Machine-learning estimates, not calculations

compound & space group & case & theory & binding energy (positive if they attract) (Li_Hf(0) + Si_Hf(0) → Li_Hf–Si_Hf(0)) [eV] \\
\hline
orthorhombic hafnium oxide & Pca2$_{1}$ & lithium–silicon complex (Li$_{Hf}$–Si$_{Hf}$) & ML-hybrid DFT (HSE06) & 1.31 \\